A machine-learned model estimated all of the following values to approximate the stated functional; they are not calculations or measurements. Some random noise has been added.

In this work, the relaxed work of separation (cost per unit area of detaching the film, with the impurity on the more favourable face) for Ta(110) bonded to HfC(001) (rock salt structure) with F at an areal density of 10.3 nm^-2 in between (remark: this method has passed no lab check, and failed one on pairs that react) at the surrogate r2SCAN+rVV10 level is 0.7 J/m2.
When the Mo(110)/NbB(111) (CrB structure) boundary decorated with 10.7 S atoms per square nanometre (remark: this method has passed no lab check, and failed one on pairs that react) is treated with surrogate r2SCAN+rVV10, the relaxed separation work is about 1.8 J/m².
In surrogate HSE06, the pair binding energy (energy of the isolated neutral defects minus that of the neutral pair) associated with the Ge-on-Sn substitution paired with C substituting for O at nearest-neighbour distance in SnO (P4/nmm) is -0.1 eV.
The short answer is that the surrogate r2SCAN interfacial segregation energy for Te occupying one Si site at the Si(001) face beneath a layer of La5Si3 (remark: an idealized interface) is -3.2 eV.
The short answer is that the surrogate HSE06 capture energy (drop in energy on adding one neutral interstitial to the neutral cluster) for the defect in germanium made by adding the Cl interstitial to a dopant-vacancy complex of composition Te2V is about 2.45 eV.
In this work, the interstitial trapping energy for an extra Pt atom between lattice sites attached to a monovacancy with four C substituted in its first shell in germanium (remark: all defects neutral) at the surrogate HSE06 level is 1.8 eV.
For a system consisting of Tl(0001) on LiTaO3(10-10) (lithium niobate structure) with 12.8 H atoms per square nanometre trapped beneath the film (remark: not checked against measurements), the surrogate r2SCAN work of separation (relaxed separated slabs minus the joined interface, per unit area, with the impurity on its preferred side) is 0.05 J/m2.
If you need the interstitial trapping energy (energy before capture minus energy after, neutral charge states throughout) for the dopant-decorated vacancy Sb3V in silicon after capturing the Ag interstitial, surrogate HSE06 gives 2.8 eV.
The entry for the Pd(111)/baddeleyite-type ZrO2(111) junction incorporating Mg impurities at 5.1e14 cm⁻² (remark: not checked against measurements) records the surrogate r2SCAN film-substrate work of separation (including relaxation, with the impurity remaining on the surface where it is more stable) as about 1.1 J/m².
The surrogate r2SCAN data give the work of separation (relaxed separated slabs minus the joined interface, per unit area, with the impurity on its preferred side) for Al3Sc(111) in contact with Ta2C(01-11) (anti-CdI2 structure) across an interface containing 2.9e14 O atoms per square centimetre (remark: not checked against measurements) as 1.8 J/m2.
Q: What is the surrogate r2SCAN bulk-to-interface segregation energy for interstitial O at the interface between TiPdGe (relaxed from COD 8102974) and SiGe(001) (remark: an idealized interface)? A: -0.7 eV.
For a complex of an adsorbed N atom and an added Ag atom on top of the layer at nearest-neighbour separation in monolayer WS2, we find the surrogate HSE06 binding energy (cost of moving the two defects far apart, all species neutral) to be about 1.5 eV.
Q: What is the surrogate HSE06 binding energy (neutral pair relative to its separate neutral parts, positive if bound) for an extra Pt atom between lattice sites adjacent to Au occupying one Ge site in SiGe (F-43m)? A: 1.36 eV.
Going by surrogate r2SCAN+rVV10, the interfacial work of separation (both surfaces relaxed, impurity retained by the one that binds it more strongly) for Nb(110) deposited over Ti impurities at 4.9e14 cm⁻² on Ti-ended Ti5Si3(0001) (Mn5Si3 structure) (remark: this method has passed no lab check, and failed one on pairs that react) should be 3.8 J/m2.
The work of adhesion (energy per area to part the interface into relaxed surfaces, leaving the impurity where the energy is lower) obtained with surrogate r2SCAN+rVV10 for rutile-type SnO2(101) covered first with 1.1e15 Cl atoms per square centimetre and then with Cu(111) (remark: this method failed a lab check: a work of adhesion's change between two substrates) is 0.7 J/m².
When Zn substituting for Ge at the interface of Ge(001) with an overlayer of Ca5Ge3 (relaxed from COD 1525750) (remark: an idealized interface) is treated with surrogate r2SCAN, the interfacial segregation energy is -1.3 eV.
